Output of a DFT surrogate for possibly hypothetical materials (not simulated directly).

Crystal, Symmetry, Theory, Plasma frequency [eV]
BaSrMg2Zn2Pd4, P1, ML-r2SCAN, 3.9
Y4CuAu3Si4, "P63/mmc, hexagonal", ML-r2SCAN, 2.8
Ca2Os3B5, "P-3m1, trigonal", ML-r2SCAN, 2.7
La4HfMn12, "Im-3m, cubic", ML-r2SCAN, 2.2
ScV2O4, "P3121, trigonal", ML-r2SCAN, 0.7
La3Pd4Zn7, C2/m, ML-r2SCAN, 3.5
Lu4O5, P63/mmc, ML-r2SCAN, 2.1
MgGe, "Pnma, orthorhombic", ML-r2SCAN, 3.8